Estimated by a model fitted to DFT

compound & symmetry & system & theory & migration barrier [eV] \\
\hline
GeO2 & P42/mnm & W migration by the interstitial mechanism, rutile, charge +4 & ML-DFT (r2SCAN) & 2.09 \\
SiC & F-43m & Bi migration by the vacancy mechanism, 3C, on C's site, paired with a vacancy of C, charge +1 & ML-predicted hybrid DFT (HSE06) & 6.56 \\
Al2O3 & R-3c & W migration by the interstitial mechanism, corundum, charge 0 & ML-DFT (r2SCAN) & 2.63 \\
Y3Al5O12 & Ia-3d & Sn migration by the interstitial mechanism, garnet, charge +2 & ML-estimated hybrid DFT (HSE06) & 1.14 \\